Estimates only: a machine-learned model predicted what each named method would give, and no value below is a calculation or measurement. Some random noise has been added.

Note on a single F interstitial trapped by a dopant-vacancy complex of composition In3V in diamond cubic Si (Fd-3m): attachment energy (one extra neutral interstitial joining a neutral cluster, positive if bound) with surrogate HSE06 is about 1.92 eV.
We consider the N–Te complex (NS–TeS) in zinc-blende ZnS (F4̄3m), for which the surrogate HSE06 E_b (neutral pair from neutral constituents, > 0 is attractive) is 0.7 eV.
If surrogate HSE06 is used for a vacancy decorated with one Ge and two N on adjacent substitutional sites in diamond cubic Si (Fd-3m), the resulting total complex binding energy (summed formation energies of the neutral constituents minus that of the neutral cluster) is about 5.7 eV.
For the Ta_i defect in the interfacial region of Y3Si5 (AlB2 type with ordered vacancies)/SiGe(110) (remark: an idealized interface), the interfacial segregation energy expected from surrogate r2SCAN is about -2.0 eV.
Property: segregation energy (dopant energy at the best interface site minus that inside the semiconductor); system: a single Hf interstitial at the CaGe (CrB type)/Si(001) interface (remark: an idealized interface); surrogate r2SCAN value: -1.31 eV.
The surrogate r2SCAN number for the interfacial segregation energy of one Cu atom in an interstitial position at the interface between Nb3Au (relaxed from COD 1510254) and SiGe(001) (remark: an idealized interface) is about -1.3 eV.
Using surrogate r2SCAN, we find that the interfacial segregation energy (energy at the preferred interface site, taking the semiconductor interior as zero) for substitutional Al at the boundary between SiGe(110) and a film of Yb (remark: an idealized interface) is -1.0 eV.
When Cd on Zr's site next to Mo on Si's site in ZrSiO4 (I41/amd) is treated with surrogate HSE06, the binding energy (positive if they attract) (between neutral defects) is 3.1 eV.
Estimated pair binding energy (neutral defects, isolated defects minus complex) for a sodium interstitial defect next to a strontium substitutional in diamond cubic Si (Fd-3m) (surrogate HSE06): 1.7 eV.
Density functional theory with surrogate r2SCAN puts the dopant segregation energy (best interface site relative to the semiconductor interior, negative if the interface is preferred) for a substitutional P atom at the junction of HfRh and Si(001) (remark: an idealized interface) at -1.0 eV.
Surrogate HSE06 puts the interstitial-to-cluster binding energy for the C_i defect attached to a monovacancy with four Te substituted in its first shell in diamond cubic silicon (Fd-3m) (remark: all defects neutral) at 0.9 eV.
For reference, the surrogate r2SCAN dopant segregation energy for substitutional Se on the Si site at the plane of contact between AuCu and Si(001) (remark: an idealized interface) is -1.7 eV.
Within surrogate HSE06, the binding energy (positive if they attract) (between neutral defects) for the complex formed by Nb at a substitutional site and Pd at a substitutional site in diamond-cubic germanium (Fd$\bar{3}$m, no. 227) comes to about 2.1 eV.
For the complex formed by interstitial Mn and Hf substituting for Si in zinc-blende SiGe (ordered alloy), the binding energy (positive if they attract) (between neutral defects) at the surrogate HSE06 level of theory is about 1.0 eV.
